Machine-learning estimates, not calculations

- monoclinic HfO2, defect pair of C on the Hf site and I on the O site (C_Hf–I_O): ML-estimated hybrid DFT (HSE06) complex binding energy ((C_Hf-I_O)^{•••••••} from C_Hf^{••} + I_O^{•••••}, > 0 is attractive) 3.1 eV
- 3C-SiC, migration of the Hf interstitial, +1 charge state: surrogate hybrid DFT (HSE06) migration barrier 1.83 eV
- monoclinic ZrO2 [P21/c], Cl on O's site next to P on O's site: surrogate hybrid DFT (HSE06) (remark: shallow levels aren't counted) acceptor ionization energy (0/-1) 4.93 eV
- cubic BN [F-43m], defect pair of Ge on the B site and Mo on the B site (Ge_B–Mo_B): ML-hybrid DFT (HSE06) (remark: shallow levels aren't counted) charge-state transition level (+3/+2) referenced to the VBM 1.29 eV
- HfZrO4 [Pc], N on O's site next to Na on Hf's site, an ordered alloy: ML-hybrid DFT (HSE06) complex binding energy ((N_O-Na_Hf)′′′′ from N_O′ + Na_Hf′′′, > 0 is attractive) -0.8 eV
- alpha-quartz SiO2 [P3_221], defect pair of As on the O site and Hf on the Si site (As_O–Hf_Si): ML-estimated hybrid DFT (HSE06) complex binding energy ((As_O-Hf_Si)^{••} from As_O^{••} + Hf_Si^{×}, > 0 is attractive) 1.68 eV
- zircon-type ZrSiO4, defect pair of Li on the Zr site and Na on the Si site (Li_Zr–Na_Si): ML-hybrid DFT (HSE06) (remark: shallow levels aren't counted) charge-state transition level (-4/-6) referenced to the VBM 3.52 eV
- diamond-cubic Ge [Fd-3m], defect pair of a substitutional Bi impurity and a substitutional Se impurity (Bi_Ge–Se_Ge): ML-estimated hybrid DFT (HSE06) (remark: shallow levels aren't counted) charge-state transition level (+3/+2) under the CBM 0.64 eV
- NiSi [Pnma], Pt migration by the vacancy mechanism, orthorhombic, on Si's site, paired with a vacancy of Si: ML-DFT (r2SCAN) migration barrier 1.84 eV
- β-Si3N4 [P6_3/m], defect pair of Be on the Si site and an interstitial O atom (Be_Si–O_i): estimated hybrid DFT (HSE06) complex binding energy ((Be_Si-O_i)′ from Be_Si′ + O_i^{×}, > 0 is attractive) 1.26 eV
- sinoite (Si2N2O), defect pair of S on the N site and S on the N site (S_N–S_N): surrogate hybrid DFT (HSE06) (remark: shallow levels aren't counted) charge-state transition level (0/-2) referenced to the VBM 5.68 eV
- alpha-Al2O3 [R-3c], P on O's site next to interstitial Be: ML-predicted hybrid DFT (HSE06) complex binding energy ((P_O-Be_i)^{•••••} from P_O^{•••} + Be_i^{••}, > 0 is attractive) -1.42 eV